ML-HSE06 + SOC gives the junction between InP and GaAs0.8125P0.0625Sb0.125 on a (110) InP substrate (remark: this method failed a lab check) a valence band discontinuity ΔEv (positive if higher in InP) of -0.7 eV.
ML-HSE06 + SOC predicts that In0.75Ga0.25As/Al0.4375Ga0.5625As0.0625Sb0.9375 on InP(001) (remark: this method failed a lab check) has a valence band discontinuity ΔEv (positive if higher in In0.75Ga0.25As) of -0.6 eV.